ML estimates for materials that may not exist (not first-principles results):

amorphous SiO2/HfO2 with an oxide layer of 75% Ta and 25% Nb by ML-DFT (r2SCAN) (remark: a learned potential made the glass; this method failed a lab check; the HfO2 is largely crystalline) => ΔV_th -0.207 V
MgPtCl6 in P21/c, at 300 K by ML-r2SCAN+U => lattice contribution to thermal conductivity in the isotopically pure limit 2.51 W m⁻¹ K⁻¹
cubic La3NdAuO6(111) surface in Pn-3 by ML-DFT (r2SCAN) => work function 3.19 eV
nickel diantimonide (010)/niobium diboride (10-11) stack by ML-r2SCAN+rVV10 (remark: this method failed a lab check) => separation work 1.46 J/m^2
triclinic NiAl6TiO12 in P-1 by ML-DFT (r2SCAN) => electron band mass 11.6 m_e
hexagonal Ca2BiAt in P63/mmc by ML-DFT (r2SCAN) => isotopically pure average lattice thermal conductivity at 300 K (r2SCAN, BTE) 1.02 W m⁻¹ K⁻¹
zirconium (0001)/Nb-terminated aluminium diboride-type niobium diboride (0001) interface by ML-r2SCAN+rVV10 (remark: this method failed a lab check) => ideal work of separation (W_sep) 4.56 J/m^2
monoclinic SrCu2HfO4 in P2/c by ML-DFT (r2SCAN) => formation energy from the elements -2.39 eV/atom
GaVO4 in C2/m by ML-DFT (r2SCAN) => ε_inf 5.14
Mn3(BO3)2 in Pnnm, (001) surface, from the bulk band edges by ML-r2SCAN+U => IP 4.94 eV
rhombohedral SnSi2As4(11-20) surface in R-3 by ML-DFT (r2SCAN) => IP 5.13 eV
tetragonal Hf2RuPt3Si4 in P-4m2 by ML-DFT (r2SCAN) => modulus of rigidity 73 GPa
tetragonal NbNiAl6 in P4/mmm by ML-DFT (r2SCAN) => incompressibility 130 GPa
Zr0.2Ti0.8O2 on a monolayer tungsten diselenide substrate by ML-r2SCAN with hybrid band edges (remark: a learned potential made the glass; this method failed a lab check) => CBO (Ti0.8Zr0.2O2 relative to WSe2) -0.20 eV
Dion–Jacobson layered perovskite CsSr2Nb3O10(101) surface, from the bulk band edges by ML-DFT (r2SCAN) => IP 5.75 eV
orthorhombic Re6C2N in Cmcm by ML-DFT (r2SCAN) => incompressibility 367 GPa
monoclinic LaIn10GaSn in Cm by ML-DFT (r2SCAN) => ω_p 4.82 eV
Pd2AuGaTe4 in I-42m, (101) surface by ML-r2SCAN+rVV10 => surface energy 0.46 J/m^2
monoclinic NpO2(C3H12N2)(SO4)2·H2O in P2/c by ML-r2SCAN+rVV10 => formation energy from the elements -1.07 eV/atom
nickel (001)/bismite-type bismuth oxide (−101) interface by ML-r2SCAN+rVV10 with HSE06 band edges => n-type SBH 1.48 eV
rhombohedral Ba9Al4Fe2Se18(11-20) surface in R3 by ML-r2SCAN+rVV10 => IP 4.01 eV
silicon carbide (110) (F-43m)/barium stannate (100) heterointerface, coincidence cell 4 by ML-r2SCAN+rVV10 with HSE06 band edges => VBO (SiC relative to BaSnO3) 2.10 eV
Pb0.5Ca0.5HfO3/calcium hafnate, pseudomorphic on NdGaO3(001) by an ML model of a dielectric-dependent hybrid + SOC (remark: this method failed a lab check) => VBO (Ca0.5Pb0.5HfO3 relative to CaHfO3) 1.50 eV
tetragonal SrZrN2 in I41/amd, v_N defect by ML-r2SCAN with HSE06 band edges (remark: further charges may be stable) => (1+/0) defect level above the top of the valence band 1.26 eV
monoclinic AgCrSi2O6(100) surface in C2/c, from the bulk band edges by ML-r2SCAN+U => IP 5.35 eV
triclinic CaCu2(PO4)2 in P-1, at 300 K by ML-DFT (r2SCAN) => lattice contribution to thermal conductivity in the isotopically pure limit 2.99 W m⁻¹ K⁻¹
MnAu3In in P21/m, (100) surface by ML-DFT (r2SCAN) => E_ad of H using r²SCAN 0.15 eV
tetragonal LaGa4 in I4/mmm by ML-DFT (r2SCAN) => predicted bandgap 0.00 eV
rhombohedral iron(III) chloride in R-3c by ML-r2SCAN+U (remark: without LO-TO splitting) => top zone-centre optical mode 324 cm-1
tetragonal In2AlAs3 in I-4m2, N_As defect by an ML model of the study of a defect (r2SCAN+rVV10, against HSE06's band edges) (remark: further charges may be stable) => energy of formation of the defect with the Fermi energy at the gap centre, in the growth limit that favours it 2.41 eV
orthorhombic NbRhGe(101) surface in Pnma by ML-r2SCAN+rVV10 => work function 4.33 eV
orthorhombic EuNi5P3 in Cmcm by ML-DFT (r2SCAN) => ω_p 2.23 eV